amorphous 76.7TiO₂–8.3Ta₂O₅–12.2ZnO–2.8Al₂O₃ (mol%) by ML-r2SCAN+rVV10 (remark: a learned potential made the glass) → formation energy -3.12 eV/atom
amorphous Ba₀.₅₇Ca₀.₄₃O₀.₅₃₂N₀.₃₁₂ by ML-r2SCAN+rVV10 (remark: a learned potential made the glass) → formation energy -1.92 eV/atom
amorphous P₅₀Ta₃₀Zr₂₀ by ML-DFT (r2SCAN) (remark: a learned potential made the glass) → formation energy -0.80 eV/atom
amorphous Ge₃₉Se₄₅Ca₁₆ by ML-r2SCAN+rVV10 (remark: a learned potential made the glass) → formation energy -0.50 eV/atom
amorphous Ge36Sb13Se45Te6 by ML-r2SCAN+rVV10 (remark: a learned potential made the glass) → formation energy -0.10 eV/atom
amorphous Y₀.₆₈Hf₀.₂₇Zr₀.₀₅O₀.₆₆₄N₀.₆₆₄ by ML-r2SCAN+rVV10 (remark: a learned potential made the glass) → formation energy -2.71 eV/atom
amorphous In53Sn35W7Si5 oxide by ML-r2SCAN+rVV10 (remark: a learned potential made the glass) → formation energy -1.88 eV/atom
amorphous Ca₀.₅Si₀.₅O₀.₇₀₄N₀.₅₃₁ by ML-r2SCAN+rVV10 (remark: a learned potential made the glass) → formation energy -2.38 eV/atom
amorphous 62.5Al₂O₃–16.1La₂O₃–21.4TiO₂ (mol%) by ML-r2SCAN+rVV10 (remark: a learned potential made the glass) → formation energy -3.36 eV/atom
amorphous Zr46Hf34Ta11Al9 oxide by ML-r2SCAN+rVV10 (remark: a learned potential made the glass) → formation energy -3.57 eV/atom
amorphous Ag30In7Se63 by ML-r2SCAN+rVV10 (remark: a learned potential made the glass) → formation energy -0.08 eV/atom
amorphous 64.9SiO₂–21.6La₂O₃–13.5Al₂O₃ (mol%) by ML-r2SCAN+rVV10 (remark: a learned potential made the glass) → formation energy -3.32 eV/atom
amorphous As₂₃Ga₁₂Te₄₁Se₂₄ by ML-r2SCAN+rVV10 (remark: a learned potential made the glass) → formation energy -0.09 eV/atom
amorphous In56Sn19Ag16Al9 oxide by ML-r2SCAN+rVV10 (remark: a learned potential made the glass) → formation energy -1.79 eV/atom
amorphous Si₆₉N₁₉C₅H₇ (2.535 g/cm3) by ML-r2SCAN+rVV10 (remark: a learned potential made the glass) → formation energy -0.13 eV/atom
amorphous Co₅₉Fe₂₃P₁₈ by ML-DFT (r2SCAN) (remark: a learned potential made the glass) → formation energy -0.10 eV/atom